Neural-network predictions for possibly hypothetical materials

Calculations on cubic Ba3CaMn7O11 (space group No. 227) with ML-DFT-HSE06 yield a predicted band gap of 2.8 eV. Calculations on orthorhombic AuBrOF7 (space group No. 72) with ML-DFT-HSE06 yield a predicted band gap of 2.7 eV. Calculations on monoclinic silver oxalate (AgCO2) (space group No. 14) with ML-GW (G0W0 from r²SCAN) yield a predicted band gap of 4.6 eV. With ML-DFT-HSE06, we obtain for triclinic HfMg2Ta2Al2N8 (space group No. 2) a predicted band gap of 2.3 eV. Calculations on triclinic Cs4Rb6Ti2V3Br25 (space group No. 2) with ML-DFT-HSE06 yield a predicted band gap of 2.0 eV. Calculations on Sr4ZnO5 (space group Pca21) with ML-DFT-HSE06 yield a predicted band gap of 3.6 eV. Calculations on CoNi4AgPPd (space group P4/mmm) with ML-DFT-HSE06 yield a predicted band gap of 0.0 eV. Calculations on tetragonal KNaSr2Hf2P2N8 (space group No. 129) with ML-DFT-HSE06 yield a predicted band gap of 2.3 eV. With ML-evGW0, we obtain for tetragonal BeCa3Ce4O12 (space group No. 107) a predicted band gap of 4.6 eV. With ML-DFT-HSE06, we obtain for rhombohedral BaNd2CoS5 (space group No. 160) (remark: 4f levels left out) a predicted band gap of 2.2 eV. With ML-DD-r²SCANH with spin-orbit coupling, we obtain for Li3Mn(C6H4O3N)4·4H2O (space group P1) a predicted band gap of 4.3 eV. Calculations on orthorhombic GdAs3O6 (space group No. 19) with ML-DFT-HSE06 yield a predicted band gap of 4.6 eV. Calculations on triclinic Sr3MgHf3ZrO12 (space group No. 1) with ML-G0W0 with spin-orbit coupling yield a predicted band gap of 6.5 eV. With ML-DFT-HSE06, we obtain for monoclinic LaSiF (space group No. 12) a predicted band gap of 0.0 eV. With ML-GW (G0W0 from r²SCAN), we obtain for monoclinic Ge3H4 (space group No. 4) a predicted band gap of 2.8 eV. With ML-DFT-HSE06, we obtain for monoclinic Cs6HfCl4O3 (space group No. 5) a predicted band gap of 4.7 eV. Calculations on cubic CaBi2ThSi3O12 (space group No. 198) with ML-DFT-HSE06 yield a predicted band gap of 5.4 eV. With ML-HSEsol, we obtain for cubic SnTe3O8 (space group No. 206) a predicted band gap of 4.7 eV. With ML-DD-r²SCANH, we obtain for Ga2Sn2O7 (space group P21/c) a predicted band gap of 4.5 eV. With ML-HSE06+D3, we obtain for triclinic CsBeVS3 (space group No. 2) a predicted band gap of 2.0 eV. With ML-DFT-HSE06, we obtain for monoclinic KPtSb (space group No. 12) a predicted band gap of 0.0 eV. Calculations on tetragonal PbTi31O64 (space group No. 111) with ML-DFT-HSE06 yield a predicted band gap of 3.6 eV. With ML-DD-RSH-CAM with spin-orbit coupling, we obtain for orthorhombic BaMnGeS4 (space group No. 43) a predicted band gap of 4.1 eV. Calculations on B2SeS2 (space group C2) with ML-DFT-HSE06 yield a predicted band gap of 2.8 eV. With ML-DFT-HSE06, we obtain for LaSc2Te4 (space group Cmcm) a predicted band gap of 0.0 eV. Calculations on rhombohedral Rb6US6 (space group No. 148) with ML-DFT-HSE06 yield a predicted band gap of 2.2 eV. With ML-DFT-HSE06, we obtain for rhombohedral Na2PuBr6 (space group No. 148) a predicted band gap of 2.2 eV. Calculations on triclinic Na3Sr3AlP4 (space group No. 2) with ML-DFT-HSE06 yield a predicted band gap of 1.9 eV. With ML-DFT-HSE06, we obtain for orthorhombic Rb2PdBr3F (space group No. 38) a predicted band gap of 2.7 eV. Calculations on SrCaMo2O8 (space group R-3m) with ML-DFT-HSE06 yield a predicted band gap of 5.5 eV. With ML-DFT-HSE06, we obtain for trigonal K2Ni2Si2O7 (space group No. 162) a predicted band gap of 5.6 eV. Calculations on tetragonal LiBe6In17Te32 (space group No. 81) with ML-DFT-HSE06 yield a predicted band gap of 1.7 eV.